To the reader: each result here is what a machine-learned model estimates the named functional would give, not a calculation or measurement. Some random noise has been added.

Next is the Fe(110)/Zr-ended aluminium diboride-type ZrB2(0001) interface after the addition of 5.8e14 F atoms per square centimetre (remark: not checked against measurements), where ML-r2SCAN puts the work of separation after relaxation at 1.6 J/m2.
If ML-r2SCAN is used for Ag(001) deposited over 1/3 ML of S on Ti-ended 211 MAX-type Ti2SC(0001) (remark: not checked against measurements), the resulting relaxed interfacial work of separation is 1.0 J/m².
Entry for Cr(110) deposited over 1.3e15 atoms/cm² of H on rock salt-type VN(110) (remark: this method has passed no lab check, and failed one on pairs that react): ML-r2SCAN+rVV10 separation energy per unit area (after relaxation, impurity kept on the side that minimizes the energy) = about 2.1 J/m².
Method: ML-r2SCAN+rVV10; property: work of separation; structure: rutile-type TiO2(110) coated with Cu3Au(111), with H at 13.6 atoms per nm² at the boundary (remark: this method failed a lab check: a work of adhesion's change between two substrates); value: 1.0 J/m2.
Using ML-r2SCAN, we find that the interfacial work of separation for Al3Sc(111) on C49-type TiSi2(001) with B at 3/4 monolayer coverage where the two meet (remark: not checked against measurements) is 2.56 J/m2.
In the case of the Ru(0001)/corundum-type In2O3(0001) boundary decorated with 12.7 atoms/nm² of Cl (remark: not checked against measurements), the relaxed separation work (lower of the values for leaving the impurity on the film or on the substrate) from ML-r2SCAN is 0.01 J/m2.
If ML-r2SCAN is used for Cu(111) in contact with WSi2(001) (molybdenum disilicide structure) across an interface containing F at 13.4 atoms per nm² (remark: not checked against measurements), the resulting relaxed separation work (lower of the values for leaving the impurity on the film or on the substrate) is 0.4 J/m2.
Entry for a film of Au(001) on VB(111) (CrB structure) with 3.8 atoms/nm² of B at the interface (remark: not checked against measurements): ML-r2SCAN relaxed separation energy per unit area = about 2.4 J/m².
For Au(111) on BaWO4(001) (scheelite structure) with Si at a coverage of 3/4 ML where the two meet (remark: this method failed a lab check: a work of adhesion's change between two substrates), the relaxed film-substrate work of separation expected from ML-r2SCAN+rVV10 is 0.66 J/m².
For the separation energy per unit area (after relaxation, impurity kept on the side that minimizes the energy) of a layer of Ca(111) on a substrate of Al-ended Ti2AlC(0001) (211 MAX structure) with an amount of P equivalent to 0.86 ML sandwiched between them (remark: not checked against measurements), ML-r2SCAN yields 1.7 J/m2.
The ML-r2SCAN+rVV10 functional places the relaxed work of adhesion for the Au(001)/VN(110) (rock salt structure) interface with 1.33 ML of F (remark: this method has passed no lab check, and failed one on pairs that react) at 0.5 J/m2.
Result for NiGe(111) (MnP structure) covered first with Cl impurities at 8.6e14 cm⁻² and then with Cu(111) (remark: not checked against measurements), ML-r2SCAN level, separation energy per unit area (after relaxation, impurity kept on the side that minimizes the energy): 0.3 J/m2.
